Crystal, Space group, Functional, Remark, Highest optical phonon frequency at Γ [1/cm]
Ca2Hf7O16, R-3, ML-r2SCAN, without LO-TO splitting, 786
Cs2RbSn28Bi3Cl14, P1, ML-r²SCAN+rVV10, without LO-TO splitting, 250
monoclinic Sr₄Be₂Co₆Ge₆B, #8, ML-r2SCAN, without LO-TO splitting, 662
triclinic ErPSe₃S, #2, ML-r²SCAN+rVV10, without LO-TO splitting, 524
rhombohedral CoBO₃, #167, ML-r2SCAN, without LO-TO splitting, 1271
orthorhombic Ti₃PdC, #63, ML-r2SCAN, without LO-TO splitting, 611
Zn2Ag(NdO3)2, C2/m, ML-r2SCAN, without LO-TO splitting, 584
tetragonal Cs₃Re₂OF₁₀, #139, ML-r2SCAN, without LO-TO splitting, 888
rhombohedral SrB₂Er₂O₇, #155, ML-r2SCAN, without LO-TO splitting, 1217
Sb4OS3Br4, P1, ML-r2SCAN, without LO-TO splitting, 590
triclinic Ca₃MgAs₂O₉, #2, ML-r2SCAN, without LO-TO splitting, 860
orthorhombic CuTe₂Cl, #64, ML-r2SCAN, without LO-TO splitting, 234